Estimated by a model fitted to DFT

| Compound | Method | Remark | Work of separation [J/m²] |
|---|---|---|---|
| P6/mmm NbAu2(11-20) on Fm-3m SrCl2(110) | ML-r2SCAN+rVV10 | this method failed a lab check: work of separation | 0.9 |
| HfH₂ (101) (I4/mmm)/Ge (100) (Fd-3m) junction | ML-r2SCAN+rVV10 | this method failed a lab check: work of separation | 2.02 |
| ThRh₃ (100) (Pm-3m)/CuGaTe₂ (110) (I-42d) junction | ML-r2SCAN+rVV10 | this method failed a lab check: work of separation | 2.84 |
| P-6m2 TaN(10-10) on I4/mcm Ta2Si(211) | ML-r2SCAN+rVV10 | - | 3.05 |
| Ir (111)/Ti-ended Ti₃SiC₂ (0001) (312 MAX structure) interface | ML-r2SCAN+rVV10 | this method has passed no lab check, and failed one on pairs that react | 6.11 |
| Sb₂Te (0001) (P-3m1)/TlBiS₂ (01-12) (R-3m) junction | ML-r2SCAN+rVV10 | this method failed a lab check: work of separation | 0.41 |
| BaTiO₃ (100) (Amm2)/SiS₂ (110) (Ibam) junction | ML-r2SCAN+rVV10 | - | 0.38 |
| P4/mmm NbIr(100) on Pmmn Cu3Al(021) | ML-r2SCAN+rVV10 | - | 4.07 |